| Crystal | Space group | Method | Adsorption energy of Cl by r2SCAN [eV] |
|---|---|---|---|
| (001)-oriented HfTaSi surface | P4/nmm | ML-r²SCAN | -2.8 |